R3m molybdenum disulfide (0001) on a Cmcm magnesium dititanate (001) substrate was studied in ML-r2SCAN+rVV10 with HSE06 band edges, where its valence band discontinuity ΔE$_{v}$ (positive if higher in MoS$_{2}$) equals 1.07 eV.
Fm-3m PbS(111) on R-3c TeO3(01-12) was studied in ML-r2SCAN+rVV10 with HSE06 band edges, where its valence band discontinuity ΔE$_{v}$ (positive if higher in PbS) equals 3.01 eV.
Within ML-r2SCAN+rVV10 with HSE06 band edges, P6$_{3}$/mmc molybdenum ditelluride (0001) on an I-42m copper zinc germanium selenide (001) substrate is found to have a valence band discontinuity ΔE$_{v}$ (positive if higher in MoTe$_{2}$) of -0.43 eV.
Within ML-r2SCAN+rVV10 with HSE06 band edges, R3m indium monoselenide (0001) on a R-3c gallium oxide (0001) substrate is found to have a valence band discontinuity ΔE$_{v}$ (positive if higher in InSe) of 1.47 eV.
P4$_{2}$/mnm titanium dioxide (100) on a P2$_{1}$/c lanthanum tantalate (100) substrate was studied in ML-r2SCAN+rVV10 with HSE06 band edges, where its valence band discontinuity ΔE$_{v}$ (positive if higher in TiO$_{2}$) equals 0.15 eV.
Within ML-r2SCAN+rVV10 with HSE06 band edges, P42/nmc ZrO2(001) on R-3c RhF3(01-12) is found to have a valence band discontinuity ΔE$_{v}$ (positive if higher in ZrO$_{2}$) of -0.57 eV.
Pnma barium iodide (001) on an Ibam Ba$_{2}$ZnSb$_{2}$(110) substrate was studied in ML-r2SCAN+rVV10 with HSE06 band edges, where its valence band discontinuity ΔE$_{v}$ (positive if higher in BaI$_{2}$) equals -2.71 eV.
Pnma Na2S5(110) on P63/mmc WSe2(0001) was studied in ML-r2SCAN+rVV10 with HSE06 band edges, where its valence band discontinuity ΔE$_{v}$ (positive if higher in Na$_{2}$S$_{5}$) equals -0.16 eV.
Within ML-r2SCAN+rVV10 with HSE06 band edges, Fddd Sc2Te3(001) on F-43m LiAlSi(110) is found to have a valence band discontinuity ΔE$_{v}$ (positive if higher in Sc$_{2}$Te$_{3}$) of -0.06 eV.
F-43m zinc telluride (100) on a Cmce phosphorus(010) substrate was studied in ML-r2SCAN+rVV10 with HSE06 band edges, where its valence band discontinuity ΔE$_{v}$ (positive if higher in ZnTe) equals 0.00 eV.
Within ML-r2SCAN+rVV10 with HSE06 band edges, R3c BiAlO$_{3}$(11-20) on an I4/m digallium pentatelluride (121) substrate is found to have a valence band discontinuity ΔE$_{v}$ (positive if higher in BiAlO$_{3}$) of -2.28 eV.
Within ML-r2SCAN+rVV10 with HSE06 band edges, Immm K2PtS2(011) on R-3m NaN3(01-12) is found to have a valence band discontinuity ΔE$_{v}$ (positive if higher in K$_{2}$PtS$_{2}$) of 1.98 eV.
P42/mnm GeO2(100) on C2/c Y2MoO6(100) was studied in ML-r2SCAN+rVV10 with HSE06 band edges, where its valence band discontinuity ΔE$_{v}$ (positive if higher in GeO$_{2}$) equals -0.99 eV.
Pnma YF3(101) on R-3c Ga2O3(01-12), fit 2 was studied in ML-r2SCAN+rVV10 with HSE06 band edges, where its valence band discontinuity ΔE$_{v}$ (positive if higher in YF$_{3}$) equals -2.85 eV.
Within ML-r2SCAN+rVV10 with HSE06 band edges, Cm AlGa$_{3}$N$_{4}$(010) [wurtzite (11-20)] on a P31c silicon nitride (10-10) substrate is found to have a valence band discontinuity ΔE$_{v}$ (positive if higher in AlGa$_{3}$N$_{4}$) of -0.33 eV.
Imma silicon triboride (010) on a P-3m1 hafnium diselenide (0001) substrate was studied in ML-r2SCAN+rVV10 with HSE06 band edges, where its valence band discontinuity ΔE$_{v}$ (positive if higher in SiB$_{3}$) equals -0.53 eV.
F-43m AlAs(111)B on P-3m1 La2O3(0001), fit 2 was studied in ML-r2SCAN+rVV10 with HSE06 band edges, where its valence band discontinuity ΔE$_{v}$ (positive if higher in AlAs) equals 1.89 eV.
P-3c1 Mg$_{4}$Nb$_{2}$O$_{9}$(0001) on a P4$_{2}$/nmc hafnium oxide (101) substrate was studied in ML-r2SCAN+rVV10 with HSE06 band edges, where its valence band discontinuity ΔE$_{v}$ (positive if higher in Mg$_{4}$Nb$_{2}$O$_{9}$) equals 0.81 eV.
Fm-3m SrF2(110) on Fd-3m MgAl2O4(110) was studied in ML-r2SCAN+rVV10 with HSE06 band edges, where its valence band discontinuity ΔE$_{v}$ (positive if higher in SrF$_{2}$) equals -2.29 eV.
Within ML-r2SCAN+rVV10 with HSE06 band edges, Pnma strontium carbonate (001) on a Pm-3m barium stannate (100) substrate is found to have a valence band discontinuity ΔE$_{v}$ (positive if higher in SrCO$_{3}$) of -0.69 eV.
P4/nmm lanthanum oxyfluoride (100) on a P4$_{2}$/mnm manganese(II) fluoride (100) substrate was studied in ML-r2SCAN+rVV10 with HSE06 band edges, where its valence band discontinuity ΔE$_{v}$ (positive if higher in LaOF) equals -0.52 eV.
P-3m1 magnesium bromide (0001) on a R-3m RbTbSe$_{2}$(0001) substrate was studied in ML-r2SCAN+rVV10 with HSE06 band edges (remark: 4f levels left out), where its valence band discontinuity ΔE$_{v}$ (positive if higher in MgBr$_{2}$) equals -5.53 eV.
Pnma antimony selenide (101) on a Fdd2 silver(III) oxide (110) substrate was studied in ML-r2SCAN+rVV10 with HSE06 band edges, where its valence band discontinuity ΔE$_{v}$ (positive if higher in Sb$_{2}$Se$_{3}$) equals 1.13 eV.
Within ML-r2SCAN+rVV10 with HSE06 band edges, P2$_{1}$/m zirconium trisulfide (001) on a Fd-3m silicon(100) substrate is found to have a valence band discontinuity ΔE$_{v}$ (positive if higher in ZrS$_{3}$) of -0.81 eV.
R-3m strontium nitride bromide (0001) on a R-3m boron subphosphide (01-12) substrate was studied in ML-r2SCAN+rVV10 with HSE06 band edges, where its valence band discontinuity ΔE$_{v}$ (positive if higher in Sr$_{2}$NBr) equals 0.60 eV.
Within ML-r2SCAN+rVV10 with HSE06 band edges, F-43m indium antimonide (111)A on a P4/nmm praseodymium oxybromide (001) substrate (remark: 4f levels left out) is found to have a valence band discontinuity ΔE$_{v}$ (positive if higher in InSb) of 3.57 eV.
Within ML-r2SCAN+rVV10 with HSE06 band edges, P2$_{1}$/c hafnium oxide (10-1) on a P4$_{2}$/mnm tin dioxide (100) substrate is found to have a valence band discontinuity ΔE$_{v}$ (positive if higher in HfO$_{2}$) of 0.68 eV.
Within ML-r2SCAN+rVV10 with HSE06 band edges, P-4m2 InGaSb$_{2}$(100) [zincblende (110)] on a R-3m NaScO$_{2}$(10-14) substrate is found to have a valence band discontinuity ΔE$_{v}$ (positive if higher in InGaSb$_{2}$) of 2.61 eV.
Within ML-r2SCAN+rVV10 with HSE06 band edges, Pm-3m KHgF3(100) on Fm-3m CsF(100) is found to have a valence band discontinuity ΔE$_{v}$ (positive if higher in KHgF$_{3}$) of 1.91 eV.
Within ML-r2SCAN+rVV10 with HSE06 band edges, P-3m1 calcium iodide (0001) on a Fm-3m strontium oxide (100) substrate is found to have a valence band discontinuity ΔE$_{v}$ (positive if higher in CaI$_{2}$) of -2.11 eV.
Within ML-r2SCAN+rVV10 with HSE06 band edges, R-3m KDyS$_{2}$(10-14) on a Fd-3m lutetium stannate (110) substrate (remark: 4f levels left out) is found to have a valence band discontinuity ΔE$_{v}$ (positive if higher in KDyS$_{2}$) of 1.85 eV.
Within ML-r2SCAN+rVV10 with HSE06 band edges, F-43m aluminum arsenide (111)A on a Pnnm ruthenium diarsenide (001) substrate is found to have a valence band discontinuity ΔE$_{v}$ (positive if higher in AlAs) of -0.49 eV.